Crystal	Space group	Functional	Double refraction
Ti₂Zn₃O₇	#36	ML-r²SCANh, of the electrons alone, at long wavelengths	0.046
YSb3Te6	Cm	ML-r²SCAN and r²SCAN+rVV10	1.264
Fe₃Mn₂Mg₃O₈	#160	ML-r²SCAN+U and HSE06	0.051
GaCsSe₂	#122	ML-r²SCAN+U and PBEsol+U	0.171
Mg₃Rb₂Te₄	#72	ML-r2SCAN	0.067
SrMnGe2O6	C2/c	ML-r²SCAN+U and HSE06	0.042
ZrNiZnO₄	#74	ML-r²SCAN+U and HSE06	0.102
In₃CsF₁₀	#51	ML-r2SCAN	0.016